Surrogate-model predictions

Q: What does estimated r2SCAN+rVV10 give for the MoO₂ (001) (P4₂/mnm)/Cr (110) (Im3̄m) interface?
A: The work of separation is 2.98 J/m².

Q: What does estimated r2SCAN+rVV10 give for the TaSe₃ (001) (P2₁/m)/ZrSiSe (001) (P4/nmm) interface?
A: The work of separation is 0.27 J/m².

Q: What does estimated r2SCAN+rVV10 give for the Ta₂B (001) (I4/mcm)/Al (110) (Fm3̄m) interface?
A: The work of separation is 3.64 J/m².

Q: What does estimated r2SCAN+rVV10 give for the Cu (100) (Fm3̄m)/BaTiF₆ (101̄0) (R3̄m) interface (remark: this method failed a lab check: work of separation)?
A: The work of separation is 0.34 J/m².

Task: estimate the estimated r2SCAN+rVV10 result for Rh(001) on B-ended Mo2B(001) (CuAl2 structure) (remark: this method has passed no lab check, and failed one on pairs that react).
Answer: work of separation 5.4 J/m²

Q: What does estimated r2SCAN+rVV10 give for the NbO (100) (Pm3̄m)/PtSb (101̄0) (P6₃/mmc) interface?
A: The work of separation is 2.13 J/m².

Task: estimate the estimated r2SCAN+rVV10 result for the CuAl₂ (110) (I4/mcm)/MoSi₂ (101) (I4/mmm) interface.
Answer: work of separation 2.96 J/m²

Task: estimate the estimated r2SCAN+rVV10 result for P63/mmc PtSb(10-10) on Fm-3m Rh(111).
Answer: work of separation 2.45 J/m²

Q: What does estimated r2SCAN+rVV10 give for the CoPt (001) (P4/mmm)/SrPd₂ (100) (Fd3̄m) interface?
A: The work of separation is 2.8 J/m².

Q: What does estimated r2SCAN+rVV10 give for the TiAlN₂ (001) (P4/mmm) [rock salt (100)]/Pr₂O₂S (0001) (P3̄m1) interface (remark: this method failed a lab check: work of separation)?
A: The work of separation is 1.4 J/m².

Q: What does estimated r2SCAN+rVV10 give for the InTe (110) (Fm3̄m)/Ti₃Se₄ (101̄0) (P6₃/m) interface?
A: The work of separation is 1.03 J/m².

Q: What does estimated r2SCAN+rVV10 give for P63/mmc Ti3AlC2(0001) on Fm-3m Pt(110)?
A: The work of separation is 5.83 J/m².

Task: estimate the estimated r2SCAN+rVV10 result for the La (111)/Ta₂Si (101) (CuAl2 type) interface (remark: this method has passed no lab check, and failed one on pairs that react).
Answer: work of separation 2.94 J/m²

Task: estimate the estimated r2SCAN+rVV10 result for Fm-3m HfB12(111) on P4/nmm SnO(001) (remark: this method failed a lab check: work of separation).
Answer: work of separation 1.29 J/m²

Task: estimate the estimated r2SCAN+rVV10 result for the Pd (100) (Fm3̄m)/RbO (011) (Immm) interface (remark: this method failed a lab check: work of separation).
Answer: work of separation 0.59 J/m²

Task: estimate the estimated r2SCAN+rVV10 result for Fm-3m Cu(111) on Pm-3m TmTl(111).
Answer: work of separation 2.32 J/m²

Task: estimate the estimated r2SCAN+rVV10 result for Pm-3m NbRh3(100) on Fm-3m Fe3Si(100).
Answer: work of separation 5.72 J/m²

Task: estimate the estimated r2SCAN+rVV10 result for P4/nmm InBi(001) on I-4 Zr3Te(100).
Answer: work of separation 1.88 J/m²

Task: estimate the estimated r2SCAN+rVV10 result for Cmcm CaSO4(100) on I4/mcm KN3(100).
Answer: work of separation 0.77 J/m²

Q: What does estimated r2SCAN+rVV10 give for the YPt₂ (110) (Fd3̄m)/Cs₂O (0001) (R3̄m) interface (remark: this method failed a lab check: work of separation)?
A: The work of separation is 0.46 J/m².

Task: estimate the estimated r2SCAN+rVV10 result for the Cs (110) (Im3̄m)/CaMoO₄ (001) (I4₁/a) interface (remark: this method failed a lab check: work of separation).
Answer: work of separation 0.65 J/m²

Q: What does estimated r2SCAN+rVV10 give for the Ba (110)/VN (001) (rock salt type) interface (remark: this method has passed no lab check, and failed one on pairs that react)?
A: The work of separation is 1.33 J/m².

Q: What does estimated r2SCAN+rVV10 give for the TaN (100) (Fm3̄m)/ZrRu (110) (Pm3̄m) interface?
A: The work of separation is 3.57 J/m².

Q: What does estimated r2SCAN+rVV10 give for the LaNi₂ (100) (Fd3̄m)/RbDyO₂ (101̄4) (R3̄m) interface (remark: this method failed a lab check: work of separation)?
A: The work of separation is 1.39 J/m².

Q: What does estimated r2SCAN+rVV10 give for P-3m1 Sc2C(0001) on I41/a BaMoO4(101) (remark: this method failed a lab check: work of separation)?
A: The work of separation is 1.77 J/m².

Q: What does estimated r2SCAN+rVV10 give for I4/mmm Ba2ZrO4(110) on R-3m CuInO2(01-12)?
A: The work of separation is 0.97 J/m².

Q: What does estimated r2SCAN+rVV10 give for P-421c Pd4Se(110) on P4/nmm ZrSiS(001)?
A: The work of separation is 1.66 J/m².

Q: What does estimated r2SCAN+rVV10 give for the Os (0001) (P6₃/mmc)/InF₃ (0001) (R3̄c) interface (remark: this method failed a lab check: work of separation)?
A: The work of separation is 1.2 J/m².

Q: What does estimated r2SCAN+rVV10 give for the YSi₂ (101̄0) (P6/mmm)/IrSi (101) (Pnma) interface?
A: The work of separation is 2.62 J/m².

Task: estimate the estimated r2SCAN+rVV10 result for the Ti₂GaN (101̄0) (P6₃/mmc)/PtGe₂ (101) (Pnnm) interface.
Answer: work of separation 1.83 J/m²

Q: What does estimated r2SCAN+rVV10 give for the Sb₂Te (0001) (P3̄m1)/SnTe (111) (Fm3̄m) interface (remark: this method failed a lab check: work of separation)?
A: The work of separation is 0.5 J/m².

Task: estimate the estimated r2SCAN+rVV10 result for Pnnm RuAs2(001) on Fm-3m ZrO2(111).
Answer: work of separation 1.02 J/m²